Q: What does ML-r²SCAN give for Zr3Ta4InC6 [No. 166]?
A: The Debye temperature TD is 509 K.